Learned estimates of DFT results for real and hypothetical materials.

formula & symmetry & method & result \\
\hline
YLa$_{5}$S$_{6}$ (yttrium lanthanum sulfide) & C2/m & ML-r2SCAN & bare plasma frequency ω$_{pl}$ 5.11 eV \\
intermetallic Zr$_{4}$ZnAl & I422 & ML-r2SCAN & bare plasma frequency ω$_{pl}$ 3.05 eV \\
WPd2 & Pnma & ML-r2SCAN & bare plasma frequency ω$_{pl}$ 4.30 eV \\
intermetallic Nb$_{2}$Ni$_{2}$Zr & P4/mbm & ML-r2SCAN & bare plasma frequency ω$_{pl}$ 3.38 eV \\
Mn3CrSiGe3Au4 & C2/m & ML-r2SCAN & bare plasma frequency ω$_{pl}$ 3.39 eV \\
Ti$_{6}$Al$_{7}$CoPd$_{4}$Pt$_{4}$ & I-4m2 & ML-r2SCAN & bare plasma frequency ω$_{pl}$ 2.08 eV \\
FeSi$_{3}$ (iron silicide) & Cmce & ML-r2SCAN & bare plasma frequency ω$_{pl}$ 2.25 eV \\
intermetallic Fe$_{2}$Pd$_{5}$Cu & I4/mmm & ML-r2SCAN & bare plasma frequency ω$_{pl}$ 4.97 eV \\
Sr3Mg12Pa6In3Pt2 & P-4m2 & ML-r2SCAN & bare plasma frequency ω$_{pl}$ 1.80 eV \\
BaMg2In4Ni2Au4 & Pm & ML-r2SCAN & bare plasma frequency ω$_{pl}$ 4.48 eV \\
La$_{3}$Y$_{3}$Mg$_{4}$Zn$_{2}$Ag$_{6}$ & Amm2 & ML-r2SCAN & bare plasma frequency ω$_{pl}$ 2.86 eV \\
Ti$_{9}$Bi$_{3}$C$_{8}$N$_{4}$ & Pmmm & ML-r²SCAN, from the Fermi surface & mean intraband plasma frequency 3.45 eV \\
Te$_{5}$Sb$_{3}$ & Cmmm & ML-r2SCAN & bare plasma frequency ω$_{pl}$ 5.28 eV \\
Cu2RuO4 & P2/m & ML-r2SCAN & bare plasma frequency ω$_{pl}$ 1.38 eV \\
SbGaTi$_{2}$S$_{6}$ & P2$_{1}$/m & ML-r2SCAN & bare plasma frequency ω$_{pl}$ 0.68 eV \\
intermetallic VNi$_{6}$Pt$_{2}$ & C2/m & ML-r2SCAN & bare plasma frequency ω$_{pl}$ 3.61 eV \\
Sc$_{8}$Ga$_{2}$Ge (scandium gallium germanide) & C2/m & ML-r2SCAN & bare plasma frequency ω$_{pl}$ 1.48 eV \\
intermetallic AuIr$_{2}$ & I4/mmm & ML-r2SCAN & bare plasma frequency ω$_{pl}$ 6.82 eV \\
VSb (vanadium antimonide) & P-3m1 & ML-r2SCAN & bare plasma frequency ω$_{pl}$ 1.93 eV \\
intermetallic BaGa$_{6}$Ag$_{2}$ & P4/mmm & ML-r2SCAN & bare plasma frequency ω$_{pl}$ 5.79 eV \\
Pd$_{2}$AgSn$_{4}$Ge$_{3}$ (palladium silver tin germanide) & P-4m2 & ML-r2SCAN & bare plasma frequency ω$_{pl}$ 4.74 eV \\
Ti$_{4}$GaGe (titanium gallium germanide) & P-6 & ML-r2SCAN & bare plasma frequency ω$_{pl}$ 2.56 eV \\
intermetallic CaCu$_{5}$ & R32 & ML-r2SCAN & bare plasma frequency ω$_{pl}$ 5.36 eV \\
intermetallic Ca$_{2}$La & Fmmm & ML-r2SCAN & bare plasma frequency ω$_{pl}$ 1.88 eV \\